Estimates, from a fitted model

Columns: ML-estimated band gap [eV]; ML-estimated thermal conductivity [W/(m K)]; ML-estimated formation enthalpy [eV/atom]; ML-estimated melting point [kelvins]; ML-estimated bulk modulus [gigapascals]
Sr1.89Ca0.11NiWO6 | 3.2 2.8 -2.63 2191 150
CsHf0.77W1.23O6 (cesium hafnium tungsten oxide) | 3.6 1.9 -2.71 1666 72
Ag2K2S4Ti | 2.3 0.8 -1.09 1163 28
BaCl2·H2O | 7.1 1.2 -2.02 713 28
Rb3Ta5O14 (rubidium tantalum oxide) | 3.9 2.1 -2.95 1854 120
Bi0.77Dy0.23VO4 | 2.6 1.4 -2.21 1314 80
Ce3AlSiSe7Br8 | 2.1 0.69 -1.49 915 20
RbAgTe (rubidium silver telluride) | 1.4 1.0 -0.70 1072 24
Sc2MnCoBi2O9 | 1.6 1.5 -2.28 1459 120
In1.78Ga0.22HgSe4 (indium gallium mercury selenide) | 1.4 1.1 -0.55 1123 35
Mo0.17W0.83Se2 (molybdenum tungsten selenide) | 1.6 24 -0.66 1569 49
K3CdSi7As2P9 | 1.7 3.3 -0.43 1269 46
Sc2FeTe4 (scandium iron telluride) (Fd-3m, #227) | 0.53 1.5 -1.03 1444 47
CrAsSe4 | 0.74 2.1 -0.34 913 29
SrCaZnWO6 | 3.6 2.0 -2.72 1877 140
diyttrium triselenide (Y2Se3) | 2.2 2.6 -2.14 1883 55